According to ML-DFT-r2SCAN, Zr4RuGa in I422 has a plasma frequency of 2.88 eV.
According to ML-r2SCAN+rVV10 with HSE06 band edges, the Au(111)/1L-BiOCl junction (remark: this method failed a lab check) has an electron barrier of 0.13 eV.
According to ML-r2SCAN+rVV10, Sr₂PoBr₂ in P3̄m1, #164 has a mean electron mass of 0.46 m_e.
At the ML-DFT-PBEsol level, Mg₂Mn₈NbAlW in P4/mmm, #123 shows a shear modulus of 83 GPa.
At the ML-r2SCAN+rVV10 level, Al₄SeSO₄ in I4₁/amd, #141 shows an estimated band gap of 3.52 eV.
At the ML-r2SCAN+rVV10 with HSE06 band edges level, Ni(111) on YPO4(100) (zircon structure) shows an electron barrier of 3.74 eV.
At the ML-r2SCAN and r2SCAN+rVV10 level, Sn(NH₃)₂Br in P1̄, #2 shows a static permittivity of 7.9.
According to ML-r2SCAN+rVV10 with HSE06 band edges, SnO(001) with an Ir(001) overlayer has an electron barrier of 0.08 eV.
At the ML-DFT-r2SCAN level, HgTe₂O₅ in Pbcn, #60 (remark: without LO-TO splitting) shows a top optical phonon of 792 cm-1.
At the ML-DFT-HSE06 level, RbCu₄P₂ in R3̄m, #166 shows an estimated band gap of 0.00 eV.
At the ML-DFT-r2SCAN level, Mg2Cd2Te3Se in I4/mmm shows an electronic permittivity by r2SCAN of 7.77.
At the ML-r2SCAN+U level, FrSnInF₆ in Imma, #74 shows a mean electron mass of 0.96 m_e.